{"formula": "Ir6Ge2Si", "sg": "P-62m", "xc": "ML-r2SCAN meta-GGA", "visible transmittance T_vis at a film thickness of 10 nm [%]": 18.0}
{"formula": "Ba3Ti4Zn7", "sg": "C2/m, monoclinic", "xc": "ML-r2SCAN meta-GGA", "visible transmittance T_vis at a film thickness of 10 nm [%]": 28.3}
{"formula": "BaAg11Mo", "sg": "C2/m, monoclinic", "xc": "ML-r2SCAN meta-GGA", "visible transmittance T_vis at a film thickness of 10 nm [%]": 28.9}
{"formula": "CaFe3Ga2", "sg": "P6/mmm", "xc": "ML-r2SCAN meta-GGA", "visible transmittance T_vis at a film thickness of 10 nm [%]": 28.9}
{"formula": "CuSn4As2S4", "sg": "P3m1, trigonal", "xc": "ML-r2SCAN+rVV10", "visible transmittance T_vis at a film thickness of 10 nm [%]": 38.9}
{"formula": "Hf2NiRu", "sg": "Fm-3m, cubic", "xc": "ML-r2SCAN meta-GGA", "visible transmittance T_vis at a film thickness of 10 nm [%]": 32.9}
{"formula": "Tm5Ag2Ge", "sg": "I4/mcm, tetragonal", "xc": "ML-r2SCAN meta-GGA", "visible transmittance T_vis at a film thickness of 10 nm [%]": 36.9}
{"formula": "Y2TiP9", "sg": "P4/mmm, tetragonal", "xc": "ML-r2SCAN meta-GGA", "visible transmittance T_vis at a film thickness of 10 nm [%]": 22.4}
{"formula": "Hf6Ti2Si10Ni8Au", "sg": "P4/mbm, tetragonal", "xc": "ML-r2SCAN meta-GGA", "visible transmittance T_vis at a film thickness of 10 nm [%]": 23.3}
{"formula": "Ba4PtGa3", "sg": "Pmm2, orthorhombic", "xc": "ML-r2SCAN meta-GGA", "visible transmittance T_vis at a film thickness of 10 nm [%]": 36.5}
{"formula": "SrThZr7ZnN6", "sg": "R3m, rhombohedral", "xc": "ML-r2SCAN meta-GGA", "visible transmittance T_vis at a film thickness of 10 nm [%]": 32.4}
{"formula": "Ta8Po3TeAs3N", "sg": "P4/mmm", "xc": "ML-r2SCAN+rVV10", "visible transmittance T_vis at a film thickness of 10 nm [%]": 25.2}
{"formula": "Y3Rh5", "sg": "P-62c, hexagonal", "xc": "ML-r2SCAN meta-GGA", "visible transmittance T_vis at a film thickness of 10 nm [%]": 18.9}
{"formula": "Sc4Co3Ga", "sg": "P4/mmm, tetragonal", "xc": "ML-r2SCAN meta-GGA", "visible transmittance T_vis at a film thickness of 10 nm [%]": 27.3}
{"formula": "Ca4GdNi6Sb2Pt11", "sg": "R-3m, rhombohedral", "xc": "ML-r2SCAN meta-GGA", "visible transmittance T_vis at a film thickness of 10 nm [%]": 24.3}
{"formula": "BaNi2Al2", "sg": "Cmcm, orthorhombic", "xc": "ML-r2SCAN meta-GGA", "visible transmittance T_vis at a film thickness of 10 nm [%]": 36.0}
{"formula": "CaBiBeO4", "sg": "Imma", "xc": "ML-r2SCAN meta-GGA", "visible transmittance T_vis at a film thickness of 10 nm [%]": 90}
{"formula": "Y3Sc3Ni", "sg": "C2/m, monoclinic", "xc": "ML-r2SCAN meta-GGA", "visible transmittance T_vis at a film thickness of 10 nm [%]": 29.9}
{"formula": "Y2Ge6Ru3", "sg": "Fm-3m, cubic", "xc": "ML-r2SCAN meta-GGA", "visible transmittance T_vis at a film thickness of 10 nm [%]": 24.2}
{"formula": "Mg2CuAs", "sg": "Pmmn, orthorhombic", "xc": "ML-r2SCAN meta-GGA", "visible transmittance T_vis at a film thickness of 10 nm [%]": 21.9}
{"formula": "Sn3Ti3Ga8", "sg": "Immm, orthorhombic", "xc": "ML-r2SCAN meta-GGA", "visible transmittance T_vis at a film thickness of 10 nm [%]": 14.8}
{"formula": "V2NiSnTe7", "sg": "P-3m1", "xc": "ML-r2SCAN+rVV10", "visible transmittance T_vis at a film thickness of 10 nm [%]": 30.9}
{"formula": "TiPd9Al2", "sg": "P4/mmm, tetragonal", "xc": "ML-r2SCAN meta-GGA", "visible transmittance T_vis at a film thickness of 10 nm [%]": 12.7}
{"formula": "Ru2Pd3Sb5", "sg": "Pmn21", "xc": "ML-r2SCAN+rVV10", "visible transmittance T_vis at a film thickness of 10 nm [%]": 22.7}